However they are worded, all statements below give machine-learned estimates of the named method's results, not calculations or measurements. Some random noise has been added.

For the work of separation after relaxation of Pd(111) bonded to rock salt-type TiN(001) with 0.20 ML of S in between (remark: this method has passed no lab check, and failed one on pairs that react), surrogate r2SCAN+rVV10 yields 1.9 J/m2.
The short answer is that the surrogate r2SCAN bulk-to-interface segregation energy for ZrVSi on Si(110) with the Al_Si substitutional defect at the interface (remark: an idealized interface) is -1.4 eV.
Within surrogate HSE06, the pairwise binding energy for a defect pair in bulk hexagonal BN with vanadium at an interstitial site next to Ni on the B sublattice (remark: all defects neutral) comes to about 2.2 eV.
The work of separation after relaxation for an interface holding H at 0.57 monolayer coverage between Bi(0001) and fluorite-type CoSi2(110) (remark: not checked against measurements), according to surrogate r2SCAN, is 0.60 J/m2.
Within the surrogate r2SCAN+rVV10 approximation, the interfacial work of separation (both surfaces relaxed, impurity retained by the one that binds it more strongly) for N-ended TaN(0001) (tungsten carbide structure) covered first with 6.7 atoms/nm² of P and then with CuZn(110) (remark: this method has passed no lab check, and failed one on pairs that react) takes the value about 1.5 J/m².
According to surrogate HSE06, the defect-pair binding energy (all species neutral, positive for attraction) for the 1NN complex of the Ga_B substitutional defect with Zn substituting for B in bulk hexagonal BN equals 0.7 eV.
The surrogate r2SCAN prediction for the work of adhesion (energy per area to part the interface into relaxed surfaces, leaving the impurity where the energy is lower) of Sc(0001) deposited over an amount of Zr equivalent to 0.80 ML on sinoite-type Si2N2O(110) (remark: not checked against measurements) is about 2.6 J/m2.
Surrogate HSE06 puts the neutral complex binding energy for one Ca atom in place of a host Si atom next to the Ru_Si substitutional defect in silicon at 2.0 eV.
Within surrogate HSE06, the binding energy (cost of moving the two defects far apart, all species neutral) for Sb substituting for Ge immediately neighbouring substitutional Br on the Si site in SiGe (F-43m) comes to about 1.07 eV.
Entry for Sn(100) on niobium monoxide-type NbO(110) with H at a dose of 6.7e14 cm^-2 where the two meet (remark: this method has passed no lab check, and failed one on pairs that react): surrogate r2SCAN+rVV10 work of separation = 1.39 J/m2.
If you need the relaxed work of adhesion for a film of Pd(111) on Si2N2O(110) (sinoite structure) with 4.0e14 C atoms per square centimetre at the interface (remark: not checked against measurements), surrogate r2SCAN gives 1.6 J/m2.
Surrogate HSE06 puts the neutral-state binding energy for AlAs (F-43m) with substitutional Mo on the Al site sitting right next to the Zr-on-Al substitution at 0.4 eV.
